Properties predicted by machine learning for real and hypothetical materials (not simulated directly):

ML-r2SCAN meta-GGA run on orthorhombic Ga2Cd2O5 (space group Pbca) (remark: without LO-TO splitting) finished: highest zone-center phonon = 752 cm-1